Note: every value here is a machine-learned estimate of the named method's result; none was calculated or measured. Some random noise has been added.

If you need the binding energy (cost of moving the two defects far apart, all species neutral) for the nearest-neighbour pair of As substituting for Sb and the W_Ga substitutional defect in GaSb, surrogate HSE06 gives 0.4 eV.
With surrogate HSE06, the overall cluster binding energy (all species neutral, positive when more stable than the fully separated parts) for a single P2ZnV defect in Ge is 3.7 eV.
The table lists the surrogate r2SCAN relaxed work of separation (cost per unit area of detaching the film, with the impurity on the more favourable face) for the K(110)/B-ended Ta2B(001) (CuAl2 structure) interface with 1.57 ML of O (remark: not checked against measurements) as 1.10 J/m2.
Our surrogate HSE06 estimate of the neutral-pair binding energy (positive when the pair is more stable than its separate neutral parts) for the 1NN complex of the S interstitial with an interstitial N atom in Si (Fd-3m) is 1.2 eV.
[surrogate HSE06] The defect-defect binding energy for SiGe (F-43m) containing a single S interstitial and Br at a site normally held by Ge as nearest neighbours (remark: all defects neutral) is about 2.70 eV.
Density functional theory with surrogate HSE06 puts the defect binding energy (pair and separate parts all uncharged, positive means bound) for a complex of Cr at an interstitial site and the Nb_i defect at nearest-neighbour separation in germanium at 1.7 eV.
For reference, the surrogate HSE06 binding energy (energy released when two neutral defects form a neutral pair) for a single Cl atom replacing C and Al on a host lattice site in adjacent positions in the diamond lattice is about 5.9 eV.
